ML estimates for materials that may not exist (not simulated directly)

We ran ML-r2SCAN on monoclinic SrMg₃(P₂O₇)₂ in P2₁/c and found that its hole mass is 11.4 m_0.

We ran ML-r2SCAN on an Y₃Cd/amorphous HfO₂ gate stack, with 7 interfacial O atoms per nm² (remark: a learned potential made the glass; this method failed a lab check) and found that its effective work function is 3.32 eV.

We ran ML-r2SCAN, quasi-harmonic to first order on tetragonal Sc₄Ni₃Ge₇P₂ in I4mm and found that its average linear CTE at 300 K (r2SCAN) is 12.9 ppm/K.

We ran ML-GW (G₀W₀@r2SCAN) on rhombohedral AlGeP in R3m and found that its estimated electronic band gap is 1.44 eV.

We ran ML-r2SCAN+rVV10 on monolayer PtTe₂ in contact with ZrN(100) and found that its work of adhesion W_adh for rigid separation is 1.38 J/m2.

We ran ML-r2SCAN on melt-quenched amorphous Ir₄₈Co₄₄W₈ (remark: a learned potential made the glass; the modulus is about 15% above a fully relaxed glass's) and found that its Young's modulus E is 175 GPa.

When the InAs/CdS interface (substrate: InAs(001)) is calculated with ML-HSE06 with spin–orbit coupling (remark: this method failed a lab check), the valence band offset of InAs with respect to CdS is 1.14 eV.

When orthorhombic PbSnO₄ in Pna2₁ is calculated with ML-r2SCAN, the enthalpy of formation is -1.39 eV/atom.

We ran ML-r2SCAN on cubic Ni₂Zn₃Ge in Fd-3m and found that its direction-averaged coefficient of linear thermal expansion (CLTE) at 300 K is 15.7 ppm/K.

We ran ML-r2SCAN on the (100) monoclinic BiScO₅ surface in P2₁/c and found that its surface energy γ is 0.63 J/m2.

We ran ML-PBEsol with spin–orbit coupling on orthorhombic Zr₃Ta₄C₆ in Immm and found that its resistivity ρ at 300 K is 21.2 uOhm cm.

When glassy Ge₃₉As₂₅Se₃₆ is calculated with ML-r2SCAN+rVV10 (remark: a learned potential made the glass), the volumetric mass density is 4.77 g/cm3.

When a L10 MnPt(001) contact to PbFCl-type NdOCl(001) is calculated with ML-r2SCAN+rVV10 with HSE06 band edges (remark: this method failed a lab check; 4f levels left out), the Schottky barrier height for electrons is 2.20 eV.

We ran ML-r2SCAN+U on tetragonal Cr₄CeF₁₂ in I4/mmm and found that its electron band mass is 5.8 m_0.

We ran ML-HSE06 on Ca2GaGeAs in P21/m and found that its estimated electronic band gap is 0.19 eV.

We ran ML-r2SCAN on V4As3 on CdTe(001) and found that its interface energy per unit area is 1.00 J/m2.